Estimated by a model fitted to DFT

At the ML-estimated r²SCAN+rVV10 level, CuAu (110)/Ru4Si3 (001) shows a W_sep of 3.1 J/m².
According to ML-estimated r²SCAN+rVV10, TbTe (100)/hexagonal CdS (10-10) (remark: this method failed a lab check: work of separation) has a W_sep of 0.78 J/m².
According to ML-estimated r²SCAN+rVV10, SmSF (001)/tetragonal HfO2 (001) has a W_sep of 0.95 J/m².
According to ML-estimated r²SCAN+rVV10, YMg (100)/Lu (10-10) has a W_sep of 2.05 J/m².